Surrogate-model predictions (not calculations):

Cr₂FeSi (#40)
functional: ML-DFT-r2SCAN
elastic constant (C11): 325 GPa